Estimates, from a fitted model

Columns: ML-estimated H_V [gigapascals]; ML-estimated shear modulus [GPa]; ML-estimated thermal conductivity κ [W/(cm K)]; ML-estimated formation enthalpy [eV/atom]
CaYb | 0.34 10 0.441 -0.08
PrNiSi3 | 7.2 74 0.234 -0.68
Nd0.75Y0.25 | 0.49 17 0.103 -0.05
Y0.9Tb0.1B5.7 | 24 80 0.397 -0.46
Rb9SbTe6 (#140) | 0.71 6.4 0.0052 -1.02
Al0.7Ti0.3As | 5.4 43 0.151 -0.65
Rh0.58Co0.42 (#225) | 1.6 110 0.86 0.00
IrCoPd | 2.2 100 0.56 0.01
CuBe2AlS4 | 5.5 49 0.088 -1.11
Sr3Ta2MgO9 | 11 90 0.0298 -3.34
Mn0.9Fe0.1TiO3 | 6.4 68 0.0353 -2.81
NbAl2.91In0.09 | 4.3 100 0.093 -0.40
In0.76As1.24Pt | 4.8 36 0.092 -0.45
Eu3TaMoO10 | 8 66 0.0304 -3.12
Ti4Tl | 3.6 47 0.053 -0.10
Mo5GeB2 | 16 140 0.220 -0.36
YMg4O4 | 8 90 0.178 -2.82
S7Fe6 | 2.2 30 0.0473 -0.54
Eu2SeO6 | 6.2 46 0.0483 -2.42
PdSi1.9646Ga0.0354 | 8 45 0.223 -0.34
Ca7Co6Ge8 | 5.2 43 0.139 -0.53
Zr5CuSi3 | 10 90 0.148 -0.85
Ca0.96Fe0.07Nb1.93Ti0.04Ta0.01O6 | 6.1 62 0.0261 -3.06
Bi1.37Sb0.506PtSe0.044 | 4.4 36 0.0493 -0.35
K5GeP3 (Pnma) | 1.8 10 0.0122 -0.53
LiHgBiS3 | 1.2 17 0.0055 -0.58
SrCeCuS3 | 2.6 30 0.0122 -1.95
Ca0.931Mg2.061Mn0.0008Al0.0072 (#194) | 2.0 21 0.453 -0.12
ScLi | 0.45 15 0.420 0.02
P4Al7 | 4.8 43 0.213 -0.43
Zr3FeSi4 | 12 100 0.070 -0.82
Al5.92YbC0.08 | 3.4 45 0.253 -0.24